ML-r2SCAN+rVV10 gives the Fm3̄m LaS(100)/Fm3̄m TaN(100) interface (remark: this method failed a lab check) a work of separation W_sep of 1.22 J m-2.

ML-r2SCAN gives a neutral Ca monovacancy (V_Ca) in Ca₂AlGe₂ (C2/m) (Ca-rich) an energy of formation of 1.99 eV.

ML-HSE06 predicts that non-crystalline Si₀.₃₉Ta₀.₃₂Sc₀.₂₉O₂.₀₂ (remark: a learned potential made the glass) has a predicted band gap including tail states of 5.13 eV.

ML-r2SCAN+rVV10 gives K₆Rb₂Pd₃SeCl₁₈ (P4̄m2) an effective mass of electrons of 0.91 m₀.

ML-r2SCAN on a learned potential's paths gives V_Hf migration in HfHgB (P3̄m1) (path: the easiest) a migration energy of 2.90 eV.

ML-r2SCAN predicts that ThTa₂O₇ (Pnna) has a bulk elastic modulus of 179 GPa.

ML-r2SCAN+rVV10 predicts that the C₇H₁₃Cl₂N₃OPt(011) surface (P1̄) has an ionisation energy of 5.63 eV.

ML-r2SCAN gives Hf₆C₅ (C2/m) a plasma energy ħω_p (r2SCAN) of 3.69 eV.